Source of all values: a machine-learned model estimating the named method's output, not calculations or measurements. Some random noise has been added.

The surrogate r2SCAN data give the work of adhesion (energy per area to part the interface into relaxed surfaces, leaving the impurity where the energy is lower) for the interface between Mg(0001) and MoB$_{2}$(10$\bar{1}$4) containing oxygen at a coverage of 0.85 ML (remark: not checked against measurements) as about 0.72 J/m².
For Ag(001)/Ta$_{2}$B(101) with an amount of nitrogen equivalent to 0.88 ML between film and substrate (remark: this method has passed no lab check, and failed one on pairs that react), the interfacial work of separation (both surfaces relaxed, impurity retained by the one that binds it more strongly) expected from surrogate r²SCAN+rVV10 is 1.1 J/m².
In the surrogate r²SCAN+rVV10 description of an overlayer of In(101) on SrO(001) with a sheet density of 1.2e15 fluorine atoms per cm² at the buried interface (remark: this method failed a lab check: a work of adhesion's change between two substrates), the relaxed separation work (lower of the values for leaving the impurity on the film or on the substrate) is 1.3 J/m².
Based on surrogate r2SCAN, the relaxed interfacial work of separation for NiGe(011) covered first with fluorine at 12.2 atoms per nm² and then with Au(001) (remark: not checked against measurements) is estimated at 0.47 J/m².
We report the surrogate r²SCAN+rVV10 work of separation (relaxed, with the impurity staying on whichever surface gives the lower energy) for baddeleyite-type ZrO$_{2}$($\bar{1}$11) covered first with 4.5e14 atoms/cm² of fluorine and then with Re(0001) (remark: this method failed a lab check: a work of adhesion's change between two substrates) as 1.4 J/m².
At the surrogate r²SCAN+rVV10 level, the work of separation after relaxation for the Cu(111)/MgF$_{2}$(100) boundary decorated with 4.8 atoms/nm² of sulfur (remark: this method failed a lab check: a work of adhesion's change between two substrates) is 0.47 J/m².
